Surrogate-model predictions

| Compound | Theory | Remark | Work of separation [J/m²] |
|---|---|---|---|
| Al (100)/Y<sub>5</sub>Si<sub>3</sub> (10-10) | estimated r2SCAN+rVV10 | - | 2.28 |
| AuSn<sub>4</sub> (010)/RuO<sub>2</sub> (110) | estimated r2SCAN+rVV10 | - | 1.7 |
| InSe (0001) (P6<sub>3</sub>/mmc)/Pb<sub>3</sub>O<sub>4</sub> (110) | estimated r2SCAN+rVV10 | - | 0.26 |
| Pt<sub>3</sub>Ge<sub>2</sub> (100)/MnIr (110) | estimated r2SCAN+rVV10 | - | 4.07 |
| PtTe (0001)/OsSb<sub>2</sub> (101) | estimated r2SCAN+rVV10 | this method failed a lab check: work of separation | 1.1 |
| NbAs (103)/LaTe (100) | estimated r2SCAN+rVV10 | - | 1.57 |
| CuAu (001)/Ti<sub>2</sub>O (10-10) | estimated r2SCAN+rVV10 | - | 4.19 |
| Ga<sub>2</sub>AsP (001) [zincblende (100)]/cubic ZnS (110) | estimated r2SCAN+rVV10 | - | 0.65 |
| P-6m2 NbN(10-12) on Pbam PbZrO3(001) | estimated r2SCAN+rVV10 | this method failed a lab check: work of separation | 2.95 |
| MnGa (001)/LaPt<sub>2</sub> (111) | estimated r2SCAN+rVV10 | - | 2.85 |
| CaMg<sub>2</sub>N<sub>2</sub> (10-11)/InSe (0001) (P-6m2) | estimated r2SCAN+rVV10 | - | 0.44 |
| WTe<sub>2</sub> (001)/BaS<sub>3</sub> (100) | estimated r2SCAN+rVV10 | this method failed a lab check: work of separation | 0.28 |